Estimates for ideal, clean interfaces

Compound  Method  Work of separation [J/m²]
ZrIr<sub>3</sub>(100)/CuTe(001)  ML-estimated r2SCAN+rVV10  2.25
TmIn<sub>3</sub>(111)/TiSb<sub>2</sub>(112)  ML-estimated r2SCAN+rVV10  1.64
Ra(110)/VB(010)  ML-estimated r2SCAN+rVV10  1.89
Cu<sub>3</sub>Al(100)/PdHg(111)  ML-estimated r2SCAN+rVV10  2.62